Predictions of a model fitted to DFT for materials that may not exist (not first-principles results):

We ran ML-r²SCAN+rVV10 on P-3m1 ZrS2(0001) on R3m ZrCl2(0001) (remark: this method failed a lab check) and found that its W$_{sep}$ is 0.28 J/m^2.

We ran ML-r²SCAN+rVV10 on a Te(10-10) [P3$_{1}$21]/SrZrO$_{3}$(110) [Pm-3m] junction (remark: this method failed a lab check) and found that its W$_{sep}$ is 0.42 J/m^2.

We ran ML-r²SCAN+rVV10 on a TiN(100) [Fm-3m]/Ba$_{3}$P$_{4}$(010) [Fdd2] junction (remark: this method failed a lab check) and found that its W$_{sep}$ is 0.66 J/m^2.

We ran ML-r²SCAN+rVV10 on a HoTl(100) [Pm-3m]/GaBO$_{3}$(10-14) [R-3c] junction (remark: this method failed a lab check) and found that its W$_{sep}$ is 2.72 J/m^2.

We ran ML-r²SCAN+rVV10 on an ErAuSn(100) [F-43m]/CrCl$_{3}$(0001) [R-3] junction (remark: this method failed a lab check) and found that its W$_{sep}$ is 0.66 J/m^2.

We ran ML-r²SCAN+rVV10 on a Ni$_{2}$In$_{3}$(01-11) [P-3m1]/ZnP$_{2}$(001) [P4$_{3}$2$_{1}$2] junction (remark: this method failed a lab check) and found that its W$_{sep}$ is 1.10 J/m^2.

When a SrSiO$_{3}$(10-1) [C2/c]/AgCd$_{2}$GaS$_{4}$(110) [Pmn2$_{1}$] junction is calculated with ML-r²SCAN+rVV10 (remark: this method failed a lab check), the W$_{sep}$ is 0.62 J/m^2.

When C2/m Al2O3(100) on F-43m GaSb(100) is calculated with ML-r²SCAN+rVV10 (remark: this method failed a lab check), the W$_{sep}$ is 0.39 J/m^2.